Ge0.03125Si0.96875/Ge0.71875Si0.28125 heterojunction, coherently strained to (001)-oriented Si0.5Ge0.5; ML-HSE06 + SOC (remark: this method failed a lab check); electron barrier from the first layer into the second: 0.55 eV
a-Ga0.7La0.3O1.5; ML-r2SCAN (remark: a learned potential made the glass); static dielectric constant: 15.4
Zr-ended CaZrO3 (010)–Li (110) interface; ML-r2SCAN+rVV10 (remark: this method failed a lab check); work of separation: 1.27 J/m²
a-Ge17S77Se6; ML-r2SCAN+D3 (remark: a learned potential made the glass); formation energy: -0.10 eV/atom
CsGeClBr2 (C2/m, #12); ML-r2SCAN+rVV10; mean electron effective mass: 0.32 m_e
RaBa3Ge4O12 (Pna21, #33); ML-r2SCAN; estimated band gap: 4.14 eV
CaI2 (I41/acd, #142), v(I)[0], I-rich chemical potentials; ML-r2SCAN+rVV10; formation energy: 3.77 eV
Ga3MgON3 (Pmn21, #31); ML-r2SCAN; shear modulus: 89 GPa
a-Te0.69Ge0.31O2; ML-r2SCAN+rVV10 (remark: a learned potential made the glass); formation energy: -1.28 eV/atom
Ta(110) on PbF2(111) (fluorite structure); ML-r2SCAN+rVV10 (remark: this method failed a lab check); work of separation: 1.57 J/m²
a-Al0.72Bi0.28O1.5; ML-r2SCAN (remark: a learned potential made the glass); static dielectric constant: 13.1
cubic InP (110) grown on rhombohedral Sr3P2O8 (0001); ML-r2SCAN+rVV10 (remark: this method failed a lab check); work of separation: 0.35 J/m²